Neural-network predictions for possibly hypothetical materials.

largely disordered Lu3Pd on amorphous ZrO2 by ML-r²SCAN (remark: a learned potential made the glass) → work of separation with slabs frozen at the interface geometry 5.0 J/m2
La4 S1 Sb3 [R-3m], (0001)-oriented surface by ML-BEEF-vdW, on RPBE's structures → ΔE_ads of H* (DFT, BEEF-vdW) -0.5 eV
hexagonal GaN(11-20) covered by cubic MgS(100) by ML-r2SCAN+rVV10 with HSE06 band edges → valence-band edge of MgS above that of GaN -0.3 eV
orthorhombic NaAlF4(010)/trigonal SiO2(01-11) interface by ML-r2SCAN+rVV10 (remark: this method failed a lab check) → work of separation 0.7 J/m2
Ba16 Pb2 S17 Se1 [C2/m] by ML-HSE → ε∞ 4.9
zircon-type ytterbium vanadate by ML-HSE → ε∞ 3.9
a-SiO2/a-HfO2 interface with Dy–U oxide interlayer (cation ratio 75:25) by ML-r²SCAN (remark: a learned potential made the glass; this method failed a lab check; the HfO2 is largely crystalline) → ΔVth -0.26 V
Ag0.5K0.5SbO3/KTaO3 heterojunction (substrate: PrScO3(001)) by an ML model of a dielectric-dependent hybrid + SOC (remark: this method failed a lab check) → valence-band edge of K0.5Ag0.5SbO3 above that of KTaO3 0.5 eV
1L-PbI2/Re(0001) interface by ML-r2SCAN+rVV10 with HSE06 band edges (remark: this method failed a lab check) → Schottky barrier to the conduction band -0.1 eV
Sr4ZnAl3 [Pmm2] by ML-r²SCAN → intraband plasma frequency 2.9 eV
C1 Co8 O4 Sn3 [P4/mmm], (001)-oriented surface by ML-r²SCAN → E_vac − EF 4.9 eV
gold (Au), dilute solid solution of manganese by ML-r²SCAN → impurity solution energy relative to its pure element -0.9 eV
Bi2 O6 Sr1 [P-31m] by ML-HSE → ε∞ 3.8
a-Si0.83Ta0.17O2.085 by ML-r²SCAN (remark: a learned potential made the glass) → energy of formation -2.9 eV per atom
Bi1 Ga3 Se6 [P21/m], (10-1)-oriented surface by ML-r2SCAN+rVV10 → γ_surf 0.3 J/m2
Mn10Al2Fe3Co9 [Pmc21] by ML-r²SCAN → intraband plasma frequency 2.6 eV
Cs3K2CuAs2 [P41212] by ML-HSE → ε∞ 5.6
NaScCr2O8 [P-3m1] by ML-HSE → ε∞ 3.3
Al1 O4 Rb2 Rh1 [P-3m1] by ML-HSE → predicted band gap 3.6 eV
Cd1 Ga1 Ge3 In12 Rb1 S15 [Cmc21], temperature: 300 by ML-r²SCAN → isotropic average of the lattice thermal conductivity tensor at 300 K without isotopic disorder (phonon Boltzmann equation, r2SCAN meta-GGA) 0.7 W/m-K
Mg0.57Zr0.22Ca0.21 amorphous alloy by ML-r²SCAN (remark: a learned potential made the glass) → density 2.6 g/cm^3
amorphous Fe86Y14 by ML-r²SCAN (remark: a learned potential made the glass) → formation energy E_f 0.1 eV per atom
β-Ga2O3(100) covered by ZrGa2 by ML-r2SCAN with HSE06 band edges (remark: this method failed a lab check) → Schottky barrier to the conduction band 0.1 eV
Al3 Cu1 La2 [Fmmm] by ML-r²SCAN → intraband plasma frequency 2.9 eV
rhombohedral Fe2O3(0001) covered by trigonal Te(10-10) by ML-r2SCAN+rVV10 with HSE06 band edges → valence-band edge of Te above that of Fe2O3 1.5 eV
4H-SiC(0001) covered by HfRh3 by ML-r2SCAN with HSE06 band edges (remark: this method failed a lab check) → Schottky barrier to the conduction band 1.4 eV
ZrV on amorphous Al2O3 by ML-r²SCAN (remark: a learned potential made the glass) → work of separation with slabs frozen at the interface geometry 3.6 J/m2
O11 P2 W2 [P21/m] by ML-r²SCAN → electron band mass 2.5 mₑ
Cu8 Mg1 Pd2 [I4/mmm] by ML-r²SCAN → predicted band gap 0.0 eV
Cs6 F3 O9 Te2 Y1 [Cmmm] by ML-r²SCAN → electron band mass 0.6 mₑ
Nb2Te3 (2L) by ML-r2SCAN+rVV10 (remark: this method failed a lab check) → work of separation 0.37 J/m2
zinc aluminum sulfide (ZnAl2S4) [Fd-3m], Si atom occupying an Al lattice site by ML-DD-RSH-CAM (remark: further charges may be stable) → (0/+1) defect level above the top of the valence band 2.9 eV